Rough figures, taken from calculations and perturbed at random

| formula | symmetry | system | functional | (1+/0) level relative to the valence band maximum [eV] |
|---|---|---|---|---|
| monoclinic HfO2 | P21/c | Sc on Hf's site next to interstitial H | approximate HSE06 hybrid DFT | 0.55 |